Machine-learning estimates:

compound	symmetry	system	theory	remark	result
monoclinic CaSnGe2O7	No. 5	single Ca ↔ Sn site swap, charge: 0	ML-r²SCAN	-	site-exchange energy for two neighboring atoms 2.29 eV
Ag	-	dilute S impurity	ML-r²SCAN	-	E_sol relative to the pure solute element 0.40 eV
tetragonal AgCd2AlSe4	No. 121	(101) face	ML-r²SCAN	-	VBM depth below vacuum 5.86 eV
Lu on amorphous ZrO2	-	-	ML-r²SCAN	a learned potential made the glass; this method failed a lab check	EWF 3.60 eV
orthorhombic BaBi(SeO3)2Br	No. 36	-	ML-r²SCAN	-	hole effective mass mh* 3.9 m₀
CuScTiS3	P21/m	(10-1) surface	ML-r²SCAN	-	E_surf 0.46 J m⁻²
amorphous Ta0.68Hf0.26Y0.06OxNy (N/(N+O) = 0.5)	-	-	ML-r²SCAN+rVV10	a learned potential made the glass	ρ 9.19 g cm⁻³
hexagonal YInO3	No. 185	Mg dopant on an Y site	ML-DD-RSH-CAM	further charges may be stable	acceptor level (−1/0) above Ev 2.13 eV
rhombohedral BiCdO	No. 166	-	ML-optB86b-vdW	-	estimated energy band gap 0.00 eV
cubic Zn	No. 217	dilute Si impurity	ML-r²SCAN	-	E_sol relative to the pure solute element 0.73 eV
amorphous SnO2-In2O3-MgO (17.6 mol% In2O3 and 10.6 mol% MgO, balance SnO2)	-	-	ML-r²SCAN+rVV10	a learned potential made the glass	formation energy -1.84 eV atom⁻¹
GaTaO4	P2/c	Ti on Ta's site	ML-r²SCAN with HSE06 band edges	further charges may be stable	acceptor level (−1/0) above Ev 1.12 eV
ullmannite-type BiIrS	-	-	ML-r²SCAN+rVV10	-	ΔHf -0.37 eV atom⁻¹
monoclinic Ba2CaUO6	No. 14	-	ML-r²SCAN	-	direction-averaged phonon thermal conductivity of the isotopically pure crystal at 300 K from the Boltzmann transport equation with r2SCAN 1.79 W m⁻¹ K⁻¹
rhombohedral PrAgO2	No. 166	temperature: 300 K	ML-r²SCAN+U	-	lattice thermal conductivity without isotope scattering 10.6 W m⁻¹ K⁻¹
FeB4 on InAs(110)	-	-	ML-r²SCAN	-	γ_int 1.80 J m⁻²
rhombohedral AgPS2	No. 148	missing Ag atom	ML-DD-RSH-CAM	further charges may be stable	acceptor level (−1/0) above Ev 0.33 eV
rhombohedral Bi	No. 166	dilute Ge impurity	ML-r²SCAN+rVV10	-	E_sol relative to the pure solute element 0.67 eV
orthorhombic SrMgO2	No. 63	-	ML-r²SCAN	without LO-TO splitting	top zone-centre optical mode 640 1/cm
orthorhombic ZrCoGe	No. 62	single Co ↔ Ge site swap, charge: 0	ML-r²SCAN	-	site-exchange energy for two neighboring atoms 2.22 eV
P63/mmc CuAlO2(11-20) on P6222 TaGe2(0001)	-	-	ML-r²SCAN+rVV10	this method failed a lab check	work of separation 1.69 J m⁻²
Au(001) deposited on rock salt-type KBr(001)	-	-	ML-r²SCAN+rVV10	this method failed a lab check	work of separation 0.45 J m⁻²
amorphous Ta2O5-Ga2O3 (38 mol% Ga2O3, balance Ta2O5)	-	-	ML-r²SCAN+rVV10	a learned potential made the glass	ρ 6.73 g cm⁻³
Ag2AuSc3O6	P-3m1	interstitial O	ML-HSE	further charges may be stable	donor level (0/+1) above Ev 0.47 eV